Surrogate-model predictions for real and hypothetical materials

| crystal | symmetry | method | remark | result |
|---|---|---|---|---|
| LaPdSbO6 | P-31c | ML-r2SCAN and HSE06 | - | electronic permittivity 4.55 |
| largely disordered LaY gate on a-Al₂O₃ | - | ML-DFT-r2SCAN | a learned potential made the glass; this method failed a lab check | effective work function 3.29 eV |